Machine-learning estimates, not calculations

* Pm-3m TmTl (110) on Fm-3m Th (100): surrogate r2SCAN+rVV10 work of separation 2.02 J m-2
* Pm-3m TbHg(111) on Pm-3m LaPd3(111): surrogate r2SCAN+rVV10 work of separation 2.37 J m-2
* C2/m TaSb2(001) on P63/mmc Zr(10-11): surrogate r2SCAN+rVV10 work of separation 3.31 J m-2
* P63/mmc Tm(10-10) on Pm-3m RuAl(100): surrogate r2SCAN+rVV10 work of separation 4.93 J m-2
* P63/mmc Lu (10-10) on I4/mmm TiAl3 (001): surrogate r2SCAN+rVV10 work of separation 3.14 J m-2
* Pm-3m MgAg (100) on P6/mmm MgB2 (10-11): surrogate r2SCAN+rVV10 work of separation 1.75 J m-2
* P63/mmc Ta4AlC3 (0001) on C2/m BiS2 (110): surrogate r2SCAN+rVV10 (remark: this method failed a lab check: work of separation) work of separation 3.39 J m-2
* Fd-3m LiZn(100) on P4/mcc NbTe4(100): surrogate r2SCAN+rVV10 work of separation 1.25 J m-2
* P63/mmc Re (10-10) on P63/mmc MoSe2 (0001): surrogate r2SCAN+rVV10 (remark: this method failed a lab check: work of separation) work of separation 1.43 J m-2
* P4/mmm CoPt (100) on Pm-3m K3AuO (110): surrogate r2SCAN+rVV10 (remark: this method failed a lab check: work of separation) work of separation 1.59 J m-2
* P63/mmc Mo2GaC (0001) on Fd-3m Fe3O4 (111): surrogate r2SCAN+rVV10 work of separation 3.62 J m-2
* R-3m Bi2Te3 (0001) on P63/mmc TlInS2 (0001): surrogate r2SCAN+rVV10 work of separation 0.25 J m-2